Properties predicted by machine learning for real and hypothetical materials:

cadmium(0001) deposited on Zr-terminated zirconium diboride (0001) by ML-r2SCAN+rVV10 (remark: this method failed a lab check) => ideal work of separation (W_sep) 2.8 J/m2